Surrogate-model predictions for possibly hypothetical materials:

When a Mo(110)/α-silicon nitride-structured Si3N4(0001) stack is calculated with ML-r2SCAN+rVV10 (remark: this method failed a lab check), the wetting angle is 96 deg.
When a Pb(001)/α-cristobalite-structured SiO2(101) stack is calculated with ML-r2SCAN+rVV10 (remark: this method failed a lab check), the wetting angle is 125 deg.
When a RuAl(110)/Ta2C(01−12) stack is calculated with ML-r2SCAN+rVV10 (remark: this method failed a lab check), the wetting angle is 62 deg.
We ran ML-r2SCAN+rVV10 on an Os(0001)/CoSi2(111) stack (remark: this method failed a lab check) and found that its wetting angle is 80 deg.
We ran ML-r2SCAN+rVV10 on Cu(001) on Zr-ended SrZrO3(101) (orthorhombic perovskite structure) (remark: this method failed a lab check) and found that its wetting angle is 110 deg.
We ran ML-r2SCAN+rVV10 on a Pd(111)/ScPO4(100) stack (remark: this method failed a lab check) and found that its wetting angle is 126 deg.
We ran ML-r2SCAN+rVV10 on a Ta(110)/NbC(110) stack (remark: this method failed a lab check) and found that its wetting angle is 39 deg.
We ran ML-r2SCAN+rVV10 on a Pb(111)/C-terminated W2C(110) stack (remark: this method failed a lab check) and found that its wetting angle is 0 deg.